Approximate values from a learned model (not calculations):

| formula | functional | remark | φBn [eV] |
|---|---|---|---|
| interface between Pt3Pb and β-Ga2O3(100) | ML-r2SCAN with HSE06 band edges | this method failed a lab check | 0.63 |
| interface between PdBi2 and GaN(000-1) | ML-r2SCAN with HSE06 band edges | this method failed a lab check | 1.90 |
| interface between Au2Pb and In2AsP(110) | ML-r2SCAN with HSE06 band edges | this method failed a lab check | 0.10 |
| NbPd3 on GaP(001) | ML-r2SCAN with HSE06 band edges | this method failed a lab check | 1.17 |